CrK2H5 (P6mm), (10-10) facet by ML-r²SCAN => surface energy 0.26 J/m²
PtSn2N (Cmcm) by ML-r²SCAN => resistivity at 300 K 26.4 μΩ cm
Fe0.51Si0.09B0.4 glass by ML-r²SCAN (remark: a learned potential made the glass) => formation energy -0.03 eV/atom
Os (Pm-3n), dilute Hf solute by ML-r²SCAN => heat of solution from its element -0.53 eV
KTa0.5Nb0.5O3/BiScO3 on SrTiO3(001) by an ML model of a dielectric-dependent hybrid + SOC (remark: this method failed a lab check) => electron barrier from the first layer into the second 1.16 eV
CoMg2LuO5 (P4122), Mg vacancy diffusion, ion charge: 1, path: the easiest by ML-r2SCAN on a learned potential's paths => migration barrier 1.08 eV
RbGdPdO3 (C2/m) by ML-r²SCAN => bulk modulus 83 GPa
monolayer MoTe2 on Zn(10-10) by ML-r2SCAN+rVV10 with HSE06 band edges (remark: this method failed a lab check) => electron barrier 0.61 eV
PtCaF6 (R-3), (01-12) facet, from the bulk band edges by ML-HSE06 => ionization potential 9.54 eV
Zr4CaC3N2 (R-3m), (0001) facet by ML-r²SCAN => work function 2.50 eV
CsYP2O7 (P21/c), (111) surface by ML-r2SCAN+rVV10 => surface energy 0.76 J/m²
HfSiO4–crystalline Hf3Nb interface, interfacial oxygen 4.5 nm⁻² by ML-r²SCAN (remark: a learned potential made the glass; this method failed a lab check) => effective work function 3.93 eV
YNb2Al2CoPt (Amm2) by ML-r2SCAN, quasi-harmonic to first order => mean linear thermal expansion at 300 K by r2SCAN 8.0 10⁻⁶/K
ScAl3(100)/CaSnF6(01-12) interface by ML-r2SCAN+rVV10 with HSE06 band edges (remark: this method failed a lab check) => electron barrier 0.59 eV
MgIn on 4H-SiC(000-1) by ML-r2SCAN with HSE06 band edges (remark: this method failed a lab check) => electron barrier 1.96 eV
ScRhAl3 (P-1) by ML-r²SCAN => predicted band gap 0.00 eV
CdTe (P6422), F_Te defect, under the most favorable growth conditions for the defect by ML-r2SCAN+rVV10 with HSE06 band edges (remark: further charges may be stable) => formation energy with Fermi level in mid gap 0.99 eV
TiN(100)/Ca2SnO4(111) interface by ML-r2SCAN+rVV10 with HSE06 band edges (remark: this method failed a lab check) => electron barrier 0.54 eV
Ni3CoMnTi4Zr3 (Cmcm) by ML-r²SCAN => bulk modulus 139 GPa
LiZn2Ag3Sn2Te8 (Pna21), temperature: 300 by ML-r2SCAN+rVV10 => mean lattice thermal conductivity with one isotope of each element at 300 K by the Boltzmann equation in r2SCAN 1.14 W/(m K)
Sr3Mg2Pd2Sb4 (P-3m1), (0001) surface by ML-r2SCAN+rVV10 => surface energy 0.70 J/m²
LiBa3SbO6 (R-3c) by ML-r²SCAN => mean electron effective mass 0.48 electron masses
SrMgZnF6 (P-31c), Se on F's site by ML-HSE06 (remark: further charges may be stable) => transition level above valence band (+1/0) 3.15 eV
AuSbTe3 (R-3m), (10-14) facet by ML-r²SCAN => surface energy 0.21 J/m²
Nb(110) on Mo2C(101) (ζ-Fe2N structure) by ML-r2SCAN+rVV10 (remark: this method failed a lab check) => work of separation 4.69 J/m²
CeKO2 (R-3m), (10-14) facet, from the bulk band edges by ML-HSE06 => ionization potential 2.70 eV
Si0.53Sc0.38Al0.09O1.765 glass by ML-r²SCAN (remark: a learned potential made the glass) => predicted gap with tail states 4.30 eV
ScRh3/InGaAs2(001) contact by ML-r2SCAN with HSE06 band edges (remark: this method failed a lab check) => electron barrier -0.15 eV
Bi5Th2Li17Te5 (P3m1) by ML-HSE06 => predicted band gap 0.97 eV
Ta3N5(110) on Sr3P2O8(01-12), fit 2 by ML-r2SCAN+rVV10 (remark: this method failed a lab check) => work of separation 1.21 J/m²
PdCdH2F8 (C2221) by ML-r2SCAN+rVV10 => formation energy -1.81 eV per atom
GaAlMg (C2/m), (112) facet by ML-r²SCAN => work function 3.94 eV